compound; space group; method; static dielectric constant κ
KBiPdO3; C2/m, no. 12; ML-r2SCAN and HSE06; 12
Al8Ga7BiO24; P21/c; ML-r2SCAN+U and HSE06; 13
SrB2S4; Cccm, no. 66; ML-HSEsol; 7
CdSb2; P21/c; ML-r2SCAN and r2SCAN+rVV10; 15
Ba3Sr2GeSb2; P2_1, no. 4; ML-r2SCAN and r2SCAN+rVV10; 23
Na5Li3Br8; R-3m, no. 166; ML-r2SCAN and r2SCAN+rVV10; 9
Ni(LaF4)F; C2/c, no. 15; ML-r2SCAN+U and HSE06; 8
Ca2HfS4; P21/m; ML-r2SCAN+U+rVV10 and HSE06; 11
KLi3Lu2O5; Cmcm, no. 63; ML-HSE06; 13
KLu(SO4)2; P2/c, no. 13; ML-r2SCAN; 7
Mn2Sn3O8; P6_3mc, no. 186; ML-r2SCAN+U and HSE06; 10
Ba2Cu2O3; C2/m, no. 12; ML-r2SCANh; 9
KAgHfSeS2; P2_1/m, no. 11; ML-r2SCAN; 21
LiBa2La5O10; P1, no. 1; ML-r2SCAN; 31
ZnCo2Re2ClO13; Pm, no. 6; ML-r2SCAN and HSE06; 7
MgTi4Zn3O12; R3c, no. 161; ML-r2SCAN; 41
K2CaF4; I4/mmm; ML-r2SCAN+U and HSE06; 9
YMoN2; P2/c, no. 13; ML-r2SCAN; 35
Sr3ZnTe4; I-42m, no. 121; ML-HSEsol; 10
Mg2Si2As3P; C2, no. 5; ML-HSEsol; 10
SrYCuSeS2; Cmcm; ML-r2SCAN; 14
SrTiF5; C2/c, no. 15; ML-r2SCAN+U, with HSE06's ε∞; 6.5
ZnSc3Fe5TiO15; C2/m, no. 12; ML-r2SCAN; 23
Co(FH)Cl; P6_3mc, no. 186; ML-r2SCAN; 5.8